{"compound": "amorphous Ni90B7P3", "method": "ML-r2SCAN", "remark": "a learned potential made the glass", "ΔE_form [eV atom⁻¹]": 0.04}
{"compound": "amorphous 53.7La2O3–34.7HfO2–11.6Al2O3 (mol%)", "method": "ML-r²SCAN+rVV10", "remark": "a learned potential made the glass", "ΔE_form [eV atom⁻¹]": -3.68}
{"compound": "amorphous C61B18Ta13O8 at 2.525 g/cm³", "method": "ML-r²SCAN+rVV10", "remark": "a learned potential made the glass", "ΔE_form [eV atom⁻¹]": -0.03}
{"compound": "amorphous As30Zn3Se67", "method": "ML-r²SCAN+rVV10", "remark": "a learned potential made the glass", "ΔE_form [eV atom⁻¹]": -0.04}
{"compound": "amorphous Ni27Au63B8P2", "method": "ML-r2SCAN", "remark": "a learned potential made the glass", "ΔE_form [eV atom⁻¹]": 0.00}
{"compound": "amorphous 64.3ZrO2–21.4WO3–12.2SiO2–2Ga2O3 (mol%)", "method": "ML-r²SCAN+rVV10", "remark": "a learned potential made the glass", "ΔE_form [eV atom⁻¹]": -3.13}
{"compound": "amorphous Co69O20Ta11", "method": "ML-r2SCAN", "remark": "a learned potential made the glass", "ΔE_form [eV atom⁻¹]": -0.36}
{"compound": "amorphous 69.8SnO2–13Al2O3–11.8ZnO–5.3In2O3 (mol%)", "method": "ML-r²SCAN+rVV10", "remark": "a learned potential made the glass", "ΔE_form [eV atom⁻¹]": -2.03}
{"compound": "amorphous Si0.93Ca0.07O0.611N0.879", "method": "ML-r²SCAN+rVV10", "remark": "a learned potential made the glass", "ΔE_form [eV atom⁻¹]": -1.79}
{"compound": "amorphous 45.2Ta2O5–41.3HfO2–13.5Nb2O5 (mol%)", "method": "ML-r²SCAN+rVV10", "remark": "a learned potential made the glass", "ΔE_form [eV atom⁻¹]": -3.16}
{"compound": "amorphous C80Si13N7 (ρ = 2.240 g/cm³)", "method": "ML-r²SCAN+rVV10", "remark": "a learned potential made the glass", "ΔE_form [eV atom⁻¹]": 0.44}
{"compound": "amorphous 67.5ZrO2–32.5Ta2O5 (mol%)", "method": "ML-r²SCAN+rVV10", "remark": "a learned potential made the glass", "ΔE_form [eV atom⁻¹]": -3.34}